Output of a DFT surrogate for real and hypothetical materials (not first-principles results).

With ML-HSE06 + spin-orbit coupling, we obtain for the InxGa1−xP (x = 0.375)/Al0.25Ga0.75As0.75Sb0.25 heterojunction on InP(001) an estimated second layer's gap of 0.98 eV.
With ML-HSE06 + spin-orbit coupling, we obtain for the In0.625Al0.375As0.4375P0.5625/InxAl1−xAs (x = 0.5) heterojunction on In0.125Al0.875Sb(001) an estimated second layer's gap of 0.71 eV.